A fitted model's guesses for known or invented materials (not simulated directly):

tetragonal Ti5Si4(001)/cubic BeS(110) interface
functional: ML-r²SCAN+rVV10 with HSE06 band edges
remark: this method failed a lab check
n-type barrier height: 1.43 eV

Sm$_{2}$Ti$_{2}$O$_{5}$S$_{2}$ (I4/mmm), substitutional Mg impurity at the Sm site
functional: ML-r²SCAN with HSE06 band edges
remark: further charges may be stable; 4f levels left out
(0/−1) thermodynamic transition level above the valence band edge: 0.09 eV

cubic NaBr(100) on tetragonal SnO2(100)
functional: ML-r²SCAN+rVV10
remark: this method failed a lab check
work of separation W_sep: 0.38 J/m²

Cd2Si (Pnma, orthorhombic), Cd interstitial migration, path: the easiest
functional: ML-r²SCAN on a learned potential's paths
migration energy: 0.08 eV

Sr2ZrSe4 (P21/m, monoclinic)
functional: ML-r²SCAN+rVV10
E_form: -1.93 eV per atom

(111)-oriented pyrochlore Er2Pt2O7 surface
functional: ML-DFT (r2SCAN)
surface energy: 1.81 J/m²

Fdd2 PtF4(010) on F-43m ZnS(100)
functional: ML-r²SCAN+rVV10
remark: this method failed a lab check
work of separation W_sep: 1.65 J/m²

Rh (rhodium metal) (P63/mmc, hexagonal), dilute-limit Hf incorporation
functional: ML-DFT (r2SCAN)
E_sol relative to the pure solute element: -2.61 eV

Hg11Tl (I4/mmm, tetragonal)
functional: ML-DFT (r2SCAN)
ω_p: 5.83 eV

NiAl(110) on MgTiO3(10−14) (ilmenite structure)
functional: ML-r²SCAN+rVV10 with HSE06 band edges
n-type barrier height: 1.00 eV

film of Ir(111) on MoB(112) (α-MoB type)
functional: ML-r²SCAN+rVV10
remark: this method failed a lab check
work of separation W_sep: 4.84 J/m²

FrRbSc6In6(NO2)2F40 (Pm, monoclinic)
functional: ML-DFT (r2SCAN)
G: 22.5 GPa

P-doped Cu at 750 K
functional: ML-DFT (r2SCAN)
Gibbs free energy of grain boundary segregation: -0.84 eV

(001)-oriented Ga3Co2O6Cl surface (P2/c, monoclinic)
functional: ML-RPBE
DFT-RPBE adsorption energy E_ads of O: 2.85 eV

LiCuO2 (Pmmn)
functional: ML-hybrid DFT (HSE06)
high-frequency dielectric constant ε_∞: 5.56

Zr2VAl3 (R-3m, rhombohedral), interchange of one V atom and one Zr atom, charge: 0
functional: ML-r²SCAN+rVV10
E_f (close antisite pair): 1.49 eV